Estimated by a model fitted to DFT

{"formula": "monoclinic HfO2", "sg": "P21/c", "case": "Al on Hf's site next to B on Hf's site", "xc": "surrogate HSE06 hybrid DFT", "remark": "shallow levels aren't counted", "trap depth Ec − Et (4-/3-) [eV]": 0.14}
{"formula": "4H-carborundum", "case": "tin substituting for carbon paired with sulfur substituting for carbon", "xc": "ML-predicted HSE06 hybrid DFT", "pairing energy ((S(C)-Sn(C))× from S(C)× + Sn(C)×, positive if bound) [eV]": 0.06}